ML estimates for real and hypothetical materials (not first-principles results):

[ML-r2SCAN] Fe12Rh3Pt (space group Pmmm): Im(ε) at 633 nm = 22.5
[ML-r2SCAN] SrAu2Pt2 (space group P4/nmm): Im(ε) at 633 nm = 18.9
[ML-r²SCAN+rVV10] ScSnSe (space group P4/nmm): Im(ε) at 633 nm = 10.6
[ML-r2SCAN] Ca4V2Cu3Ir9 (space group R-3): Im(ε) at 633 nm = 31.1
[ML-r2SCAN] BaPt4In6 (space group P-6m2): Im(ε) at 633 nm = 15.4
[ML-r2SCAN] Zn4InGa2Sn2Rh (space group P2_1): Im(ε) at 633 nm = 32.1
[ML-r2SCAN] CaAg4In (space group Cmcm): Im(ε) at 633 nm = 10.6
[ML-r2SCAN] Ti6Fe4Co3Mo18 (space group Cmmm): Im(ε) at 633 nm = 32.5
[ML-r2SCAN] Ca12IrPb4 (space group Im-3m): Im(ε) at 633 nm = 19.0
[ML-r2SCAN] La2TiPt3As4 (space group P-4m2): Im(ε) at 633 nm = 16.9
[ML-r2SCAN] La4NiAg3 (space group P4/mmm): Im(ε) at 633 nm = 14.2
[ML-r2SCAN] AlSn4Sb4Au11 (space group Immm): Im(ε) at 633 nm = 18.7
[ML-r2SCAN] La2ZnIr4Sb3 (space group P-4m2): Im(ε) at 633 nm = 16.2
[ML-r2SCAN] ZrPdAl5 (space group P4/mmm): Im(ε) at 633 nm = 18.7
[ML-r2SCAN] Ba3Ti2Ni3 (space group Pm-3): Im(ε) at 633 nm = 18.1
[ML-r²SCAN+rVV10] La2U3In2Bi6Sb2 (space group Cmmm): Im(ε) at 633 nm = 21.4